Ru2TiSn (space group P4/mmm) by ML-DFT-r2SCAN -> net spin moment 0.000 μ_B/atom